Estimates, from a fitted model

# ML-estimated fusion temperature [K]; ML-estimated energy of formation [eV atom⁻¹]; ML-estimated Debye temperature θ_D [kelvins]; ML-estimated atomic volume Ω [Å³]
Li5Te3 is 1261 -1.1 248 23.0
Tm2Mo4O11 is 1827 -2.7 458 12.05
K2TiO3 is 1293 -2.7 368 16.61
LiAlBr4 is 498 -1.5 148 30.0
Ir7TiO16 is 1817 -1.1 444 10.66
IrI3 is 829 -0.22 127 32.2
Hg2.9Cd0.7Zn0.3Te2 is 712 -0.17 126 28.9
YbZn4Ni is 1104 -0.36 286 16.18
Ba4Ge3F20 is 1021 -3.5 310 14.07